Calculated results with some random noise added

Q: What does approximate DFT-HSE06 give for Ti on the Zr site paired with La on the Zr site in monoclinic ZrO$_2$ (remark: the host may rearrange around La_Zr–Ti_Zr(+2); the host may rearrange around La_Zr(+1))?
A: The binding energy (energy cost of separating the pair) for La$_{Zr}$[+] + Ti$_{Zr}$[+] ⇌ (La$_{Zr}$-Ti$_{Zr}$)[2+] is 0.44 eV.